Estimates for ideal, clean interfaces

1. NbSi2(0001) [P6222]/LaMg(111) [Pm-3m]: ML-r2SCAN+rVV10 W_sep 2.4 J/m²